Estimates, from a fitted model

Each compound, then its ML-estimated melting point [kelvins]
Ge3W5: 2096
Cs2Se (cesium selenide): 919
TiBe2Sn intermetallic: 1656
Mn0.6Pt3.4 intermetallic: 1796
Mn(BO2)2: 1585
SCl3 (P63/m): 236
Ni0.134Rh0.536S2 (nickel rhodium sulfide): 1168
MoPb2S5 (molybdenum lead sulfide): 1115